triclinic Na2Ca6Mn8Si15H3O42(BO3) (P1) by ML-r²SCAN+U+rVV10 => ΔE_f -2.82 eV per atom
triclinic Ba4MgBiICl6 (P-1) by ML-r²SCAN+rVV10 => ΔE_f -2.37 eV per atom
rhombohedral Pb3ZrTi2O9 (R-3m), Sb_Zr by ML-r²SCAN with HSE06 band edges (remark: further charges may be stable) => E(0/-) - E_VBM 3.11 eV
SiN0.37 glass (mass density 2.332 g cm⁻³) by ML-r2SCAN (remark: a learned potential made the glass) => total dielectric constant (electronic + ionic) 13.9
NaV5S8 (Cm) by ML-r2SCAN => conduction-band effective mass 3.4 m_0
ZrCr2 contact on ZnS(001) by ML-r2SCAN => γ_int -0.23 J m⁻²
nickel-gallium-nitrogen glass (61 at.% Ni, 23 at.% Ga and 16 at.% N) by ML-r2SCAN (remark: a learned potential made the glass) => mass density 7.89 g/cm³
silicon-boron-sulfur glass (70 at.% Si, 19 at.% B and 11 at.% S) by ML-r2SCAN (remark: a learned potential made the glass) => mass density 3.45 g/cm³
trigonal Sb2N (P-3m1) by ML-r2SCAN => rigidity modulus 16.5 GPa
amorphous Hf65Ti20Zr15 oxynitride with 50% N by ML-r²SCAN with HSE06's shift (remark: a learned potential made the glass; this method failed a lab check) => predicted band gap energy by the Tauc method 3.02 eV
Co2Si(100) on top of Lu2Si2O7(110), fit 2 by ML-r²SCAN+rVV10 (remark: this method failed a lab check) => ideal work of separation (W_sep) 1.57 J m⁻²
Al31.1P6.4O62.5 glass by ML-r2SCAN (remark: a learned potential made the glass) => total dielectric constant (electronic + ionic) 7.22
rhombohedral YTaC2 (R-3m), (10-14) slab by ML-r2SCAN => energy of fluorine adsorption with the regularized-restored SCAN (r²SCAN) functional -1.26 eV
orthorhombic HfIrAg (Cmcm) by ML-r2SCAN => room-temperature resistivity 20.1 μΩ-cm
TiSb2 contact on AlP(001) by ML-r2SCAN => γ_int 1.05 J m⁻²
Ni(111)/Ti2N(110) (anti-rutile structure) stack by ML-r²SCAN+rVV10 (remark: this method failed a lab check) => separation work 3.84 J m⁻²